Compound	Theory	Remark	Result
In0.6875Ga0.3125As0.8125P0.1875/In0.5Al0.5As0.75P0.25 on Ge(110)	ML-HSE06 + SOC	this method failed a lab check	CBO (In0.5Al0.5As0.75P0.25 relative to In0.6875Ga0.3125As0.8125P0.1875) 0.45 eV
amorphous Y0.64La0.18Mg0.18O0.564N0.564	ML-r2SCAN+rVV10	a learned potential made the glass	Young's modulus 93 GPa